At the ML-r²SCAN level, Ag8Al4In (space group I41/acd) shows a bare conduction-electron plasma energy E_p of 5.31 eV. At the ML-r²SCAN level, Al2Rh4Sc3 (space group P-3m1) shows a bare conduction-electron plasma energy E_p of 3.23 eV. According to ML-r²SCAN, Ba2IrZnAl6 (space group R-3m) has a bare conduction-electron plasma energy E_p of 2.73 eV. At the ML-r²SCAN level, In3IrMn3RhTi6 (space group I4/mmm) shows a bare conduction-electron plasma energy E_p of 2.08 eV. At the ML-r²SCAN level, GeSb3Ti5 (space group Cmc21) shows a bare conduction-electron plasma energy E_p of 2.02 eV. At the ML-r²SCAN level, HfRu2SrZr (space group I-4) shows a bare conduction-electron plasma energy E_p of 3.19 eV. According to ML-r²SCAN, Al2MnSi2 (space group P4/mbm) has a bare conduction-electron plasma energy E_p of 3.34 eV. At the ML-r²SCAN level, Ag3LaLu2Sn3 (space group P-6m2) shows a bare conduction-electron plasma energy E_p of 1.70 eV. At the ML-r²SCAN level, Ac5SeSn3 (space group P63/mcm) shows a bare conduction-electron plasma energy E_p of 1.37 eV. At the ML-r²SCAN level, Ga2Ir2La (space group P4/nmm) shows a bare conduction-electron plasma energy E_p of 3.84 eV. At the ML-r²SCAN level, AuCrEr2Ga3Ni2 (space group P-3m1) shows a bare conduction-electron plasma energy E_p of 3.41 eV. At the ML-r²SCAN level, Cr6Ni8Si3V2 (space group Immm) shows a bare conduction-electron plasma energy E_p of 1.91 eV. At the ML-r²SCAN level, Ir6P3Sn3Sr2Y (space group R3) shows a bare conduction-electron plasma energy E_p of 2.30 eV. At the ML-r²SCAN level, InMo6S8 (space group R-3) shows a bare conduction-electron plasma energy E_p of 1.66 eV. According to ML-r²SCAN, Ca2Cu2PdPt2Sb2 (space group Pmn21) has a bare conduction-electron plasma energy E_p of 3.44 eV. At the ML-r²SCAN level, Cd2FeSc2 (space group P2/m) shows a bare conduction-electron plasma energy E_p of 3.85 eV. According to ML-r²SCAN, TaMoPt6 (space group P4/mmm) has a bare conduction-electron plasma energy E_p of 3.22 eV. At the ML-r²SCAN level, CaRh2Ru (space group C2/m) shows a bare conduction-electron plasma energy E_p of 4.17 eV. At the ML-r²SCAN level, Ba2In28Cu8Pd (space group Pma2) shows a bare conduction-electron plasma energy E_p of 4.48 eV. At the ML-r²SCAN level, CaCu21Pt14Sr (space group Imm2) shows a bare conduction-electron plasma energy E_p of 3.87 eV. According to ML-r²SCAN, Ti3TaGa2C2 (space group P3m1) has a bare conduction-electron plasma energy E_p of 3.39 eV. According to ML-r²SCAN, La3Mg3InSn3Au12 (space group R3m) has a bare conduction-electron plasma energy E_p of 3.54 eV. According to ML-r²SCAN, AlPt9Sn2 (space group R3) has a bare conduction-electron plasma energy E_p of 2.58 eV. According to ML-r²SCAN, Ge9MgRh18Si3Ti2 (space group P-6m2) has a bare conduction-electron plasma energy E_p of 2.43 eV. According to ML-r²SCAN, Cu15SiAg3Sn10 (space group P4/mmm) has a bare conduction-electron plasma energy E_p of 6.60 eV. According to ML-r²SCAN, Ta3MoCo2 (space group Fmm2) has a bare conduction-electron plasma energy E_p of 3.38 eV. According to ML-r²SCAN, MnRu4V3 (space group Pmmm) has a bare conduction-electron plasma energy E_p of 3.82 eV. At the ML-r²SCAN level, NdTl3 (space group Pm-3m) shows a bare conduction-electron plasma energy E_p of 6.09 eV. According to ML-r²SCAN, Al2Co2IrSi2Sr (space group P-4m2) has a bare conduction-electron plasma energy E_p of 3.86 eV. At the ML-r²SCAN level, In7S5Si (space group P21) shows a bare conduction-electron plasma energy E_p of 1.91 eV. At the ML-r²SCAN level, Al3Dy (space group R-3m) shows a bare conduction-electron plasma energy E_p of 3.98 eV. At the ML-r²SCAN level, Au2Ba4Nb4Pt2Rh7 (space group Amm2) shows a bare conduction-electron plasma energy E_p of 2.39 eV.